{"compound": "HfCO4", "space_group": "P2/c", "method": "ML-r2SCAN shifted to the HSE06 gap", "direct optical absorption onset E_onset at 10 μm⁻¹ [eV]": 7.0}
{"compound": "monoclinic ZrPu2Rb2S6", "space_group": "C2/m", "method": "ML-r2SCAN shifted to the HSE06 gap+SOC", "direct optical absorption onset E_onset at 10 μm⁻¹ [eV]": 2.8}
{"compound": "monoclinic Be2HgF6", "space_group": "C2/c", "method": "ML-r2SCAN shifted to the HSE06 gap", "direct optical absorption onset E_onset at 10 μm⁻¹ [eV]": 6.5}
{"compound": "tetragonal PtCs3H5", "space_group": "P4/mbm", "method": "ML-r2SCAN shifted to the HSE06 gap", "direct optical absorption onset E_onset at 10 μm⁻¹ [eV]": 4.2}
{"compound": "LaZrAsO6", "space_group": "P42nm", "method": "ML-r2SCAN shifted to the HSE06 gap", "direct optical absorption onset E_onset at 10 μm⁻¹ [eV]": 5.8}
{"compound": "orthorhombic Ge3O2F2", "space_group": "Pnma", "method": "ML-r2SCAN+rVV10 shifted to the HSE06 gap", "direct optical absorption onset E_onset at 10 μm⁻¹ [eV]": 4.4}
{"compound": "monoclinic Li2GeO3 (lithium metagermanate)", "space_group": "C2/c", "method": "ML-r2SCAN shifted to the HSE06 gap", "direct optical absorption onset E_onset at 10 μm⁻¹ [eV]": 6.7}
{"compound": "Hf5W3O19", "space_group": "P-1", "method": "ML-r2SCAN shifted to the HSE06 gap", "direct optical absorption onset E_onset at 10 μm⁻¹ [eV]": 4.8}
{"compound": "rhombohedral Be3N2 (triberyllium dinitride)", "space_group": "R-3c", "method": "ML-r2SCAN shifted to the HSE06 gap", "direct optical absorption onset E_onset at 10 μm⁻¹ [eV]": 6.1}
{"compound": "monoclinic Al2HgTeSe6", "space_group": "C2/c", "method": "ML-r2SCAN shifted to the HSE06 gap", "direct optical absorption onset E_onset at 10 μm⁻¹ [eV]": 2.1}
{"compound": "Ba5MgAl2Ge2Se13", "space_group": "Cmce", "method": "ML-r2SCAN+rVV10 shifted to the HSE06 gap", "direct optical absorption onset E_onset at 10 μm⁻¹ [eV]": 3.2}
{"compound": "orthorhombic SnRbO2N4", "space_group": "Pca2_1", "method": "ML-r2SCAN shifted to the HSE06 gap", "direct optical absorption onset E_onset at 10 μm⁻¹ [eV]": 3.2}
{"compound": "rhombohedral MnNa2GeBr6", "space_group": "R-3", "method": "ML-r2SCAN+U+rVV10 shifted to the HSE06 gap", "direct optical absorption onset E_onset at 10 μm⁻¹ [eV]": 3.9}
{"compound": "monoclinic Ca4Si2O7F2", "space_group": "P2_1/c", "method": "ML-r2SCAN shifted to the HSE06 gap", "direct optical absorption onset E_onset at 10 μm⁻¹ [eV]": 7.7}
{"compound": "SrLu2Si2O8", "space_group": "C2/c", "method": "ML-r2SCAN shifted to the HSE06 gap", "direct optical absorption onset E_onset at 10 μm⁻¹ [eV]": 7.6}
{"compound": "Lu2W3O12", "space_group": "C2/c", "method": "ML-r2SCAN shifted to the HSE06 gap", "direct optical absorption onset E_onset at 10 μm⁻¹ [eV]": 5.7}
{"compound": "CaCdBr2F2", "space_group": "Pnma", "method": "ML-r2SCAN+rVV10 shifted to the HSE06 gap", "direct optical absorption onset E_onset at 10 μm⁻¹ [eV]": 5.5}
{"compound": "monoclinic Gd2Cl3 (gadolinium sesquichloride)", "space_group": "C2/m", "method": "ML-r2SCAN+rVV10 shifted to the HSE06 gap", "direct optical absorption onset E_onset at 10 μm⁻¹ [eV]": 1.5}
{"compound": "TiGeO8", "space_group": "R3m", "method": "ML-r2SCAN+rVV10 shifted to the HSE06 gap", "direct optical absorption onset E_onset at 10 μm⁻¹ [eV]": 4.6}
{"compound": "rhombohedral Rb2TiBr6O18", "space_group": "R-3", "method": "ML-r2SCAN shifted to the HSE06 gap", "direct optical absorption onset E_onset at 10 μm⁻¹ [eV]": 4.5}
{"compound": "C6H18ZrN4Se3Sn", "space_group": "P-1", "method": "ML-r2SCAN+rVV10 shifted to the HSE06 gap", "direct optical absorption onset E_onset at 10 μm⁻¹ [eV]": 3.5}
{"compound": "tetragonal ZnCdLi4S4", "space_group": "P-42m", "method": "ML-r2SCAN shifted to the HSE06 gap", "direct optical absorption onset E_onset at 10 μm⁻¹ [eV]": 4.5}
{"compound": "monoclinic Ag4TiSeF14", "space_group": "C2", "method": "ML-r2SCAN shifted to the HSE06 gap", "direct optical absorption onset E_onset at 10 μm⁻¹ [eV]": 1.7}
{"compound": "monoclinic HgKNaCl4", "space_group": "P2_1/m", "method": "ML-r2SCAN+rVV10 shifted to the HSE06 gap", "direct optical absorption onset E_onset at 10 μm⁻¹ [eV]": 4.7}